{"compound": "melt-quenched amorphous SrNbBaON (17 at.% Sr, 17 at.% Nb, 5.5 at.% Ba, 51.4 at.% O and 9.1 at.% N)", "method": "ML-r2SCAN+rVV10", "remark": "a learned potential made the glass", "density (d) [g/cc]": 4.7}